To the reader: each result here is what a machine-learned model estimates the named functional would give, not a calculation or measurement. Some random noise has been added.

The short answer is that the ML-estimated r2SCAN interface segregation energy (referenced to the dopant inside the semiconductor, negative if the best interface site attracts it) for a single copper interstitial at the boundary between silicon(110) and a film of ZrMo2 (remark: an idealized interface) is -1.8 eV.
Note that the ML-estimated r2SCAN segregation energy (best interface site versus semiconductor bulk, negative values favour pile-up) for carbon on the Si sublattice sitting between the beryllium (hcp) film and the SiGe(001) surface (remark: an idealized interface) is -0.46 eV.
Next is the platinum (fcc)/SiGe(110) heterointerface hosting the aluminum-on-Si substitution (remark: an idealized interface), where ML-estimated r2SCAN puts the bulk-to-interface transfer energy (dopant energy at the best interface site minus that in the semiconductor) at -0.77 eV.
System: a single bismuth atom replacing Si placed at the tantalum trialuminide-on-silicon(001) interface (remark: an idealized interface); functional: ML-estimated r2SCAN; interface segregation energy (referenced to the dopant inside the semiconductor, negative if the best interface site attracts it): -0.8 eV.
The short answer is that the ML-estimated r2SCAN dopant segregation energy (best interface site relative to the semiconductor interior, negative if the interface is preferred) for titanium at an interstitial site at the Ir2Si/silicon(110) interface (remark: an idealized interface) is about -2.65 eV.
In ML-estimated r2SCAN, the segregation energy associated with tellurium on a host lattice site located at the germanium(001)/tin (white tin) boundary (remark: an idealized interface) is -1.8 eV.
For the HfMo2/silicon(110) interface with fluorine at an interstitial site (remark: an idealized interface), we find the ML-estimated r2SCAN interfacial segregation energy (energy at the preferred interface site, taking the semiconductor interior as zero) to be about -1.17 eV.
The ML-estimated r2SCAN functional places the segregation energy (negative when the best interface site is more stable than a site inside the semiconductor) for the tungsten interstitial at the interface of Pt3In on silicon(110) (remark: an idealized interface) at -2.20 eV.
In the ML-estimated r2SCAN description of interstitial sulfur at the LaIr5 (relaxed from COD 1523280)/silicon(111) interface (remark: an idealized interface), the energy of segregation (dopant at the optimal interface site minus dopant in the semiconductor) is -1.9 eV.
Based on ML-estimated r2SCAN, the interfacial dopant segregation energy for one aluminum atom in place of a host Si atom sitting between the ditantalum silicide film and the SiGe(001) surface (remark: an idealized interface) is estimated at -0.4 eV.
Result for nitrogen at a site normally held by Si at the SiGe(001) face beneath a layer of lanthanum monogermanide (remark: an idealized interface), ML-estimated r2SCAN level, minimum segregation energy (interface minus semiconductor interior, at the most favourable site): -2.1 eV.
ML-estimated r2SCAN puts the interface segregation energy (lowest-energy interface site minus semiconductor bulk site) for interstitial nitrogen located at the SiGe(001)/nickel germanide boundary (remark: an idealized interface) at -1.7 eV.
Q: What is the ML-estimated r2SCAN interface segregation energy for copper at an interstitial site at the interface of V3Pd on SiGe(110) (remark: an idealized interface)? A: -2.00 eV.
The entry for an interface between V3Ir and silicon(001) containing a single niobium interstitial (remark: an idealized interface) records the ML-estimated r2SCAN interfacial segregation energy (energy at the preferred interface site, taking the semiconductor interior as zero) as about -3.0 eV.
System: substitutional sulfur at the buried interface of lanthanum monogermanide-covered SiGe(001) (remark: an idealized interface); functional: ML-estimated r2SCAN; bulk-to-interface segregation energy: -1.8 eV.
